Surrogate-model predictions for known or invented materials

Calculations on neodymium phosphate (001) contacted by iridium(111) with ML-r2SCAN+rVV10 with HSE06 band edges (remark: this method failed a lab check; 4f levels left out) yield a p-type Schottky barrier height of 3.56 eV.